Predictions of a model fitted to DFT for known or invented materials (not simulated directly).

ML-r2SCAN+rVV10 gives Pd(100)/ZrSe3 monolayer a work per unit area to rigidly separate the interface of 2.00 J/m2.
ML-r2SCAN+rVV10 predicts that Cu(100)/SnS2 monolayer has a work per unit area to rigidly separate the interface of 3.89 J/m2.
ML-r2SCAN+rVV10 predicts that Cd(10-10)/SnSe monolayer has a work per unit area to rigidly separate the interface of 0.56 J/m2.
ML-r2SCAN+rVV10 predicts that Y(10-10)/Bi2Se3 monolayer has a work per unit area to rigidly separate the interface of 5.86 J/m2.
ML-r2SCAN+rVV10 predicts that Sn(101)/MoTe2 monolayer has a work per unit area to rigidly separate the interface of 0.40 J/m2.
ML-r2SCAN+rVV10 predicts that Ta2Se/MoSe2 monolayer has a work per unit area to rigidly separate the interface of 0.35 J/m2.
ML-r2SCAN+rVV10 gives NbS2/MoSi2N4 monolayer a work per unit area to rigidly separate the interface of 0.32 J/m2.
ML-r2SCAN+rVV10 predicts that IrTe2/Bi2Se3 monolayer has a work per unit area to rigidly separate the interface of 0.29 J/m2.